amorphous Ta0.6Ca0.4O1.9 on GaN
functional: ML-r²SCAN with hybrid band edges
remark: a learned potential made the glass; this method failed a lab check
CBO (insulator relative to the semiconductor): 1.79 eV

K<sub>5</sub>MnCl<sub>8</sub> (Cmmm)
functional: ML-HSE06
predicted E<sub>g</sub>: 2.23 eV

olivine-type Ca<sub>2</sub>GeS<sub>4</sub>
functional: ML-r²SCAN+rVV10
G: 19.8 GPa

Ti<sub>2</sub>AuGa (Fm-3m)
functional: ML-r²SCAN
compression modulus: 139 GPa

Al<sub>4</sub>V<sub>6</sub>CoN<sub>8</sub>(010) surface (Cmmm)
functional: ML-r²SCAN
vacuum work function: 3.14 eV

film of CoSi on CdSe(10-10)
functional: ML-r²SCAN
interfacial energy per unit area (γ<sub>int</sub>): 1.89 J/m²

Al<sub>0.375</sub>Ga<sub>0.625</sub>As<sub>0.9375</sub>P<sub>0.0625</sub>/ZnSe<sub>0.6875</sub>Te<sub>0.3125</sub> interface, pseudomorphic on InP(001)
functional: ML-HSE06 with spin–orbit coupling
remark: this method failed a lab check
VBO (first layer relative to the second layer): 0.39 eV

Zn<sub>2</sub>TiO<sub>4</sub> (P4<sub>3</sub>22), H in an interstitial position
functional: ML-r²SCAN with HSE06 band edges
remark: further charges may be stable
(0/+1) thermodynamic transition level above the valence band edge: 3.59 eV

orthorhombic PbO(100) contacted by tetragonal MoSi<sub>2</sub>(101)
functional: ML-r²SCAN+rVV10 with HSE06 band edges
remark: this method failed a lab check
electron barrier height: 1.51 eV

hexagonal MoSe<sub>2</sub>(0001) with an orthorhombic CaSc<sub>2</sub>O<sub>4</sub>(100) overlayer, fit 2
functional: ML-r²SCAN+rVV10 with HSE06 band edges
VBO (film relative to the substrate): -0.34 eV

amorphous Fe66H34 at 2.452 g/cm³
functional: ML-r²SCAN+rVV10
remark: a learned potential made the glass
E-modulus: 217 GPa

orthorhombic MgB<sub>7</sub>(001) contacted by hexagonal Re(0001)
functional: ML-r²SCAN+rVV10 with HSE06 band edges
remark: this method failed a lab check
electron barrier height: 0.81 eV